Estimates, from a fitted model

# ML-estimated Debye temperature θ_D [K]; ML-estimated average atomic volume [Å³]; ML-estimated highest phonon frequency [wavenumbers]; ML-estimated bulk modulus K [GPa]
SrPtAs3 249 22 230 90
Al₂Bi₆Yb₅ 150 31 240 49
HfIr₂Si₂ 295 14.9 520 230
As₂InRb₃ 152 37 200 18
Mg₂PbRh 230 19.2 280 73
Ni₄P₂Zr 455 12.3 400 200
AgNb3 262 17.8 240 170
Co2Sn2O7 535 10.4 740 220